Rough figures, taken from calculations and perturbed at random

Calculations on Sc on Hf's site next to Sc on Hf's site in HfO2 (Pca21) with approximate DFT-HSE06 yield a binding energy (positive if they attract) (Sc_Hf(-1) + Sc_Hf(-1) → Sc_Hf–Sc_Hf(-2)) of 0.16 eV.
Calculations on Ti on the Hf site paired with Ga on the Hf site in hafnium zirconate (HfZrO4) (#7) (ordered arrangement of the alloy atoms) with approximate DFT-HSE06 (remark: the host may rearrange around Ga_Hf–Ti_Hf(+1); the host may rearrange around Ga_Hf(+1)) yield a binding energy (positive if they attract) (Ga_Hf(+1) + Ti_Hf(0) → Ga_Hf–Ti_Hf(+1)) of 0.59 eV.
Calculations on Ti on the Si site paired with Ge on the Si site in 4H-carborundum (#186) with approximate DFT-HSE06 yield a binding energy (positive if they attract) (Ge_Si(0) + Ti_Si(-1) → Ge_Si–Ti_Si(-1)) of -0.12 eV.
With approximate DFT-HSE06, we obtain for Mg on the B site paired with Mg on the B site in zinc blende boron nitride a binding energy (positive if they attract) (Mg_B(0) + Mg_B(0) → Mg_B–Mg_B(0)) of 0.54 eV.